Predictions of a model fitted to DFT for known or invented materials:

| Crystal | Space group | Method | Remark | Result |
|---|---|---|---|---|
| tetragonal Sc2Se3Zr | I4/mmm | ML-r²SCAN, quasi-harmonic to first order | - | r2SCAN-calculated average linear thermal expansivity at T = 300 K 15 ppm/K |
| tetragonal AlHg2NaS4 | I-42m | ML-HSE06 | - | εs 14 |
| rhodium(111)/1L bismuth oxyiodide junction | - | ML-r²SCAN+rVV10 with HSE06 band edges | this method failed a lab check | Schottky barrier to the conduction band -0.4 eV |
| NiZnTe2 | Pna21 | ML-HSE06+D3 | - | estimated band gap 0.8 eV |
| amorphous Ge36Ga15Te33S16 | - | ML-r²SCAN with HSE06's shift | a learned potential made the glass; this method failed a lab check | estimated Tauc bandgap Eg 0.6 eV |
| P63/mmc Ru(0001) on P21/m PbTi3O7(001) | - | ML-r²SCAN+rVV10 with HSE06 band edges | this method failed a lab check | Schottky barrier to the conduction band 0.9 eV |
| tetragonal Ba5OTe4 | I4 | ML-r²SCAN+rVV10 | without LO-TO splitting | highest optical phonon frequency at Γ 224 1/cm |
| non-crystalline (MgO)0.442(GeO2)0.305(WO3)0.2(In2O3)0.053 | - | ML-r²SCAN with HSE06's shift | a learned potential made the glass; this method failed a lab check | estimated Tauc bandgap Eg 4.4 eV |